Estimates for ideal, clean interfaces

the orthorhombic YGe(010)/cubic YB6(110) interface was studied in ML-predicted r2SCAN+rVV10, where its work of separation equals 2.85 J/m².

Nb(110)/GeO2(101) (rutile type) was studied in ML-predicted r2SCAN+rVV10 (remark: this method failed a lab check: a work of adhesion's change between two substrates), where its work of separation equals 4.52 J/m².

Within ML-predicted r2SCAN+rVV10, Al(001)/molybdenum disilicide-structured MoSi2(101) (remark: this method has passed no lab check, and failed one on pairs that react) is found to have a work of separation of 2.69 J/m².

Within ML-predicted r2SCAN+rVV10, the tetragonal Ti5Si4(001)/orthorhombic CaTi2O4(001) interface is found to have a work of separation of 2.23 J/m².

Sb(0001)/MnP-structured PtSi(111) was studied in ML-predicted r2SCAN+rVV10 (remark: this method has passed no lab check, and failed one on pairs that react), where its work of separation equals 1.05 J/m².

the cubic Ti2C(111)/cubic LaPd3(111) interface was studied in ML-predicted r2SCAN+rVV10, where its work of separation equals 3.85 J/m².

Cu(001) on CaSnO3(001) (orthorhombic perovskite structure) was studied in ML-predicted r2SCAN+rVV10 (remark: this method failed a lab check: a work of adhesion's change between two substrates), where its work of separation equals 1.52 J/m².

Within ML-predicted r2SCAN+rVV10, the hexagonal Zr5Al3C(0001)/cubic LaH2(111) interface is found to have a work of separation of 1.95 J/m².

Within ML-predicted r2SCAN+rVV10, Fe(110)/V-ended A15-structured V3Si(001) (remark: this method has passed no lab check, and failed one on pairs that react) is found to have a work of separation of 4.94 J/m².

Within ML-predicted r2SCAN+rVV10, the tetragonal SrCu2O2(100)/scheelite-type CaWO4(101) interface is found to have a work of separation of 0.9 J/m².

the cubic CsCl(110)/1:2 ordered perovskite Ba3MgNb2O9(11-20) interface was studied in ML-predicted r2SCAN+rVV10, where its work of separation equals 0.75 J/m².

Within ML-predicted r2SCAN+rVV10, Pnma TiSi(001) on Cmc21 MoP2(021) is found to have a work of separation of 2.45 J/m².

Within ML-predicted r2SCAN+rVV10, Sc(0001)/ZrO2(−111) (baddeleyite type) (remark: this method failed a lab check: a work of adhesion's change between two substrates) is found to have a work of separation of 2.32 J/m².

Within ML-predicted r2SCAN+rVV10, the monoclinic Pt3Si(11-1)/rhombohedral NaRhO2(0001) interface (remark: this method failed a lab check: work of separation) is found to have a work of separation of 1.22 J/m².

the cubic ScPd3(111)/monoclinic MoO2(10-1) interface was studied in ML-predicted r2SCAN+rVV10, where its work of separation equals 2.16 J/m².

Within ML-predicted r2SCAN+rVV10, the NaCl-type InTe(111)/hexagonal MoS2(0001) interface (remark: this method failed a lab check: work of separation) is found to have a work of separation of 0.37 J/m².

Within ML-predicted r2SCAN+rVV10, the hexagonal Cd(0001)/cubic ScS(100) interface is found to have a work of separation of 0.76 J/m².

Within ML-predicted r2SCAN+rVV10, the face-centered cubic Au(111)/hexagonal SrPd5(10-10) interface is found to have a work of separation of 2.59 J/m².

Within ML-predicted r2SCAN+rVV10, the tetragonal WB(001)/hexagonal Nb2GaC(0001) interface is found to have a work of separation of 5.56 J/m².

the body-centered cubic Li(100)/tetragonal Ca2ZnN2(001) interface was studied in ML-predicted r2SCAN+rVV10 (remark: this method failed a lab check: work of separation), where its work of separation equals 1.34 J/m².

the rhombohedral AgScO2(0001)/rhombohedral B6As(01-12) interface was studied in ML-predicted r2SCAN+rVV10, where its work of separation equals 1.93 J/m².

the hexagonal NbB2(0001)/cubic LaRh2(111) interface was studied in ML-predicted r2SCAN+rVV10, where its work of separation equals 4.16 J/m².

the orthorhombic Cu2GeTe3(010)/cubic SrF2(110) interface was studied in ML-predicted r2SCAN+rVV10 (remark: this method failed a lab check: work of separation), where its work of separation equals 0.43 J/m².

the orthorhombic Ta5B6(010)/cubic LaZn(110) interface was studied in ML-predicted r2SCAN+rVV10, where its work of separation equals 3.34 J/m².